Estimated by a model fitted to DFT

- bixbyite In2O3 in Ia-3, cubic, (N_i–F_O) defect complex: estimated HSE E_bind for E_F = E_v + E_g/2 (energy cost of separating the pair) -0.34 eV
- zinc-blende GaP, (Na_Ga–C_P) defect complex: ML-predicted HSE E_bind for C_P′ + Na_Ga′ -> (C_P-Na_Ga)′′ (energy cost of separating the pair) 0.01 eV
- alpha-Al2O3 in R-3c, Si on Al's site next to Sr on Al's site: ML-predicted HSE E_bind for neutral pair from neutral constituents (energy cost of separating the pair) 7.2 eV
- cuprite (Cu2O), (Cr_i–V_Cu) defect complex: estimated HSE E_bind for neutral pair from neutral constituents (energy cost of separating the pair) 3.19 eV
- zircon-type HfSiO4, (S_O–F_O) defect complex: surrogate HSE E_bind for F_O′ + S_O^{×} -> (F_O-S_O)′ (energy cost of separating the pair) 0.49 eV
- zinc-blende GaAs in F-43m, vacancy of Ga next to interstitial Mn: ML-estimated HSE E_bind for V_Ga′′ + Mn_i^{•} -> (V_Ga-Mn_i)′ (energy cost of separating the pair) 2.34 eV
- hexagonal GaN, (Li_i–Y_Ga) defect complex: ML-HSE E_bind for Y_Ga^{×} + Li_i^{•} -> (Y_Ga-Li_i)^{•} (energy cost of separating the pair) 0.11 eV
- quartz (SiO2) in P3_221, trigonal, (Cr_i–Ge_Si) defect complex: surrogate HSE E_bind for Ge_Si^{×} + Cr_i^{•} -> (Ge_Si-Cr_i)^{•} (energy cost of separating the pair) 0.24 eV
- CuAu-I ordered InGaAs2 in P-4m2, P on As's site next to Si on In's site, an ordered alloy: estimated HSE E_bind for p-type limit, E_F = E_v (energy cost of separating the pair) -0.07 eV
- wurtzite AlN in P63mc, Mo on Al's site next to P on N's site: ML-predicted HSE E_bind for Mo_Al^{•••} + P_N^{×} -> (Mo_Al-P_N)^{•••} (energy cost of separating the pair) 0.72 eV
- monoclinic HfO2, (Y_Hf–Fe_Hf) defect complex: ML-estimated HSE E_bind for n-type limit, E_F = E_c (energy cost of separating the pair) -0.34 eV
- diamond cubic Si in Fd-3m, Pt on Si's site next to interstitial Co: estimated HSE E_bind for E_F = E_v + E_g/2 (energy cost of separating the pair) 0.72 eV
- molybdenite (MoS2) in P6_3/mmc, hexagonal, (K_Mo–Be_Mo) defect complex: surrogate HSE E_bind for Be_Mo′′ + K_Mo′ -> (Be_Mo-K_Mo)′′′ (energy cost of separating the pair) 1.18 eV
- 4H-SiC, (V_C–Te_C) defect complex: ML-predicted HSE E_bind for Te_C^{••} + V_C^{×} -> (Te_C-V_C)^{••} (energy cost of separating the pair) 1.89 eV
- fluorite CaF2, (N_F–Ga_F) defect complex: ML-predicted HSE E_bind for Ga_F^{×} + N_F′′ -> (Ga_F-N_F)′′ (energy cost of separating the pair) 1.38 eV
- hexagonal BN, (Li_i–Sn_B) defect complex: ML-estimated HSE E_bind for Sn_B^{•} + Li_i^{•} -> (Sn_B-Li_i)^{••} (energy cost of separating the pair) -0.61 eV